Source of all values: a machine-learned model estimating the named method's output, not calculations or measurements. Some random noise has been added.

The estimated HSE result for the complex binding energy (positive if bound) for neutral defects of the Ti_Ge-Pt_Ge complex in diamond-cubic germanium is 0.9 eV.
Density functional theory with estimated HSE puts the pair binding energy for neutral defects (energy released on pairing) for interstitial Pt next to interstitial W in wurtzite GaN (P63mc) at 2.33 eV.
Within the estimated r2SCAN+rVV10 approximation, the relaxed work of separation (cost per unit area of detaching the film, with the impurity on the more favourable face) for the Nb(110)/PtCoO2(01-12) (delafossite type) interface after the addition of 5.8 atoms of N per square nanometre (remark: this method has passed no lab check, and failed one on pairs that react) takes the value 2.96 J/m².
System: Ag(111) on C-ended WC(0001) (tungsten carbide type) with 1.2e15 H atoms per square centimetre trapped beneath the film (remark: this method has passed no lab check, and failed one on pairs that react); functional: estimated r2SCAN+rVV10; relaxed adhesion energy (work per area to split the interface, minimized over which surface keeps the impurity): about 0.7 J/m².
At the estimated r²SCAN level, the segregation energy (final minus initial energy as the dopant leaves the semiconductor interior for the best interface site) for the Be/Si(110) interface with B at an interstitial site (remark: an idealized interface) is about -3.3 eV.
With estimated HSE, the total binding energy (energy released on assembling the neutral cluster from isolated neutral defects) for the AlN3V cluster in diamond-cubic Ge (Fd-3m) is 5.5 eV.
Based on estimated r2SCAN+rVV10, the relaxed work of separation (cost per unit area of detaching the film, with the impurity on the more favourable face) for an interface holding a sheet density of 2.6e14 H atoms per cm² between Mg(0001) and MoB2(10-14) (rhombohedral MoB2 type) (remark: this method has passed no lab check, and failed one on pairs that react) is estimated at about 2.4 J/m².
For the tungsten–cadmium complex (WGe–CdGe) in zinc blende SiGe (an ordered alloy), the estimated HSE binding energy (neutral pair from neutral constituents, positive = bound) is about 0.7 eV.
